RhTe on Si(001) by ML-r2SCAN with HSE06 band edges (remark: this method failed a lab check) → n-type Schottky barrier 0.6 eV
tetragonal LaRhGe3 [No. 107], Va(La) (q = 0) defect, in the lanthanum-rich limit by ML-r²SCAN → defect formation enthalpy ΔHf 4.4 eV
amorphous B0.64Y0.36Ox by ML-r2SCAN+rVV10 (remark: a learned potential made the glass) → per-atom formation energy -3.1 eV atom⁻¹
monoclinic ScHf5N6 [No. 12] by ML-r²SCAN → enthalpy of formation -2.0 eV atom⁻¹
hexagonal titanium arsenide (10-11) [No. 194] by ML-RPBE → RPBE Ead(OH) -1.8 eV
monoclinic Y2Rh2Ga [No. 10] by ML-r²SCAN → estimated energy gap 0.0 eV
Lu3BC3 [Cmcm], (113) surface by ML-r2SCAN+rVV10 → vacuum work function 3.3 eV
Pb4PdS4 [R3m] by ML-HSE → estimated energy gap 0.2 eV
In0.5Ga0.5As0.5P0.5/Ge heterostructure, pseudomorphic on InAs(001) by ML-HSE06 + spin-orbit coupling (remark: this method failed a lab check) → band offset VBM(In0.5Ga0.5As0.5P0.5) − VBM(Ge) -0.7 eV
monoclinic BaCu12 [No. 10] by ML-r²SCAN → enthalpy of formation 0.1 eV atom⁻¹
amorphous SiO2/HfO2 with an oxide layer of 75% Li and 25% Mo by ML-r²SCAN (remark: a learned potential made the glass; this method failed a lab check; the HfO2 is largely crystalline) → threshold voltage shift ΔVth -0.87 V
orthorhombic BaY2CoO5 [No. 71] by ML-r2SCAN+U → estimated energy gap 2.3 eV
orthorhombic Cu2Ge3As2Se2 [No. 36] by ML-r2SCAN+rVV10 → G 32 GPa
rhombohedral Ni3ScO6 [No. 148] by ML-r²SCAN → high-frequency dielectric constant ε∞ (r2SCAN) 10
Hf3NiO7 [Pca21], Cr on Hf's site by an ML model of the study of a defect (r2SCAN+rVV10, against HSE06's band edges) (remark: further charges may be stable) → formation energy of the defect with the Fermi level at mid-gap, under growth conditions that favour it 0.8 eV
film of CdSiAs2(110) on InGaP2(100) [zincblende (110)] by ML-r2SCAN+rVV10 with HSE06 band edges → band offset VBM(CdSiAs2) − VBM(InGaP2) 0.2 eV